# Learned estimates of DFT results for possibly hypothetical materials

ML-DFT-r2SCAN run on SrBa7Zr12O32 (Cm) finished: formation energy per atom = -3.58 eV/atom
ML-DFT-r2SCAN run on CCo2Nb3 (P4132, cubic) finished: mean linear CTE at 300 K = 6.8 ppm/K
ML-DFT-r2SCAN run on Ge3Pa2Sn6Ti(20-1) (C2, monoclinic) finished: work function = 4.09 eV
ML-r²SCAN with HSE06 band edges run on BaMgO2 (Cmcm, orthorhombic), point defect N_O (remark: further charges may be stable) finished: (0/+1) thermodynamic transition level above the valence band edge = 1.20 eV